# Neural-network predictions

tetragonal GeAgF4 [I4/mcm, no. 140] was studied in ML-DFT (r2SCAN), where its density of states effective mass of holes equals 6.7 m₀.
Within ML-r2SCAN+rVV10, rhombohedral Bi2Te3 [R3, no. 146] is found to have a density of states effective mass of holes of 1.02 m₀.
monoclinic Sr2YRuO6 [P2_1/c, no. 14] was studied in ML-DFT (r2SCAN), where its density of states effective mass of holes equals 4.1 m₀.
monoclinic Tl2PuO4 [C2/m, no. 12] was studied in ML-r2SCAN+U, where its density of states effective mass of holes equals 4.0 m₀.
Within ML-DFT (r2SCAN), tetragonal Li2SrPaF8 [I-4, no. 82] is found to have a density of states effective mass of holes of 28.8 m₀.
tetragonal MnCr2Co2NiO8 [P4_122, no. 91] was studied in ML-r2SCAN+U, where its density of states effective mass of holes equals 5.1 m₀.
Within ML-DFT (r2SCAN), cubic LiHfNiAl [F-43m, no. 216] is found to have a density of states effective mass of holes of 4.4 m₀.
Within ML-DFT (r2SCAN), monoclinic K3Np(PO4)2 [P2_1/m, no. 11] is found to have a density of states effective mass of holes of 19.7 m₀.
Within ML-DFT (r2SCAN), triclinic Na2SrSnP2O9 [P-1, no. 2] is found to have a density of states effective mass of holes of 8.7 m₀.
Within ML-DFT (r2SCAN), rhombohedral ScAgOS [R-3m, no. 166] is found to have a density of states effective mass of holes of 2.73 m₀.
monoclinic Sn2As2O5 [P2_1/c, no. 14] was studied in ML-DFT (r2SCAN), where its density of states effective mass of holes equals 2.63 m₀.
Within ML-r2SCAN+rVV10, C14H10BaN6Ni [C2/m] is found to have a density of states effective mass of holes of 8.5 m₀.
Sr6TaNbH2O12 [P3] was studied in ML-DFT (r2SCAN), where its density of states effective mass of holes equals 12.4 m₀.
tetragonal Cs2HgCl2F2 [I4/mmm, no. 139] was studied in ML-r2SCAN+rVV10, where its density of states effective mass of holes equals 4.3 m₀.
Within ML-r2SCAN+rVV10, monoclinic K2Na9Te3IO2 [P2/m, no. 10] is found to have a density of states effective mass of holes of 2.93 m₀.
Within ML-r2SCAN+U, tetragonal LiPbWF8 [I-4, no. 82] is found to have a density of states effective mass of holes of 8.2 m₀.